Compound; Space group; System; Theory; Ionisation energy [eV]
TiLa2Zn2O7; I4/mmm; (0 0 1) face; ML-r2SCAN; 4.74